# ML estimates (not simulated directly)

crystal  symmetry  method  remark  result
P6/mmm CoSn(0001) on Fm-3m NaCl(100)  -  ML-r2SCAN+rVV10 with HSE06 band edges  this method failed a lab check  barrier height ΦBn 2.64 eV
junction between β-Ga2O3 and β-Al0.75In0.5Ga0.75O3, strained to β-Al0.25Ga1.75O3 (010)  -  an ML model of a dielectric-dependent hybrid + spin-orbit coupling  this method failed a lab check  valence band offset (β-Ga2O3 relative to β-Al0.75In0.5Ga0.75O3) -0.08 eV
KRbPtC4N4  Imma  ML-r2SCAN+rVV10  -  predicted band gap 2.51 eV
zinc rhodium oxide (111)/tin disulfide (0001) interface  -  ML-r2SCAN+rVV10  this method failed a lab check  W_sep 1.18 J m-2